Machine-learning estimates for materials that may not exist (not simulated directly)

Q: What does ML-RPBE give for the (116) surface of RuIr2Sn7 in I4/mmm?
A: The *OH adsorption energy ΔE from RPBE is 0.04 eV.

Q: What does ML-r2SCAN+rVV10 with HSE06 band edges give for cubic Fe(110) on top of cubic Y2O3(110) (remark: this method failed a lab check)?
A: The Schottky barrier Φ_n is 1.69 eV.

Task: estimate the ML-r2SCAN result for NaAgCu2O4 in No. 8.
Answer: effective mass of a hole (m*_h) 2.52 mₑ

Task: estimate the ML-r2SCAN result for Y3Si5 on AlGaAs2(110).
Answer: areal energy density of the interface -0.02 J m⁻²